Estimated by a model fitted to DFT

ML-estimated HSE06 predicts that Ga-site Re neighboring In-site Ge in monoclinic InGaZnO$_4$ (P2/m) (alloy with ordered site occupancy) (remark: shallow levels aren't counted) has a transition level below conduction band (+2/+1) of 0.38 eV.